Machine-learning estimates, not calculations

ML-r2SCAN+rVV10 gives RbErO2 (0001) (R-3m) covered by 4H SiC (10-10) an ideal work of separation of 0.5 J m-2.
ML-r2SCAN+rVV10 predicts that GdTaO4 (001) (P2/c) covered by MgB2 (0001) (P6/mmm) (remark: this method failed a lab check: work of separation) has an ideal work of separation of 1.4 J m-2.
ML-r2SCAN+rVV10 predicts that SrCl2 (110) (Fm-3m) covered by Li (110) (Im-3m) (remark: this method failed a lab check: work of separation) has an ideal work of separation of 0.5 J m-2.
ML-r2SCAN+rVV10 gives LiI (110) (Fm-3m) covered by MnPt (110) (P4/mmm) (remark: this method failed a lab check: work of separation) an ideal work of separation of 0.8 J m-2.
ML-r2SCAN+rVV10 predicts that CoPt (001) (P4/mmm) covered by YSi2 (103) (I41/amd) has an ideal work of separation of 4.9 J m-2.
ML-r2SCAN+rVV10 predicts that the Hf (0001)/Al-terminated Nb2AlC (0001) interface (remark: this method has passed no lab check, and failed one on pairs that react) has an ideal work of separation of 3.8 J m-2.
ML-r2SCAN+rVV10 predicts that I-42d ZnSiAs2(110) on Fm-3m CeO2(110) has an ideal work of separation of 1.6 J m-2.
ML-r2SCAN+rVV10 predicts that Fm-3m GeTe(110) on Fm-3m Cs2SnCl6(110) has an ideal work of separation of 0.2 J m-2.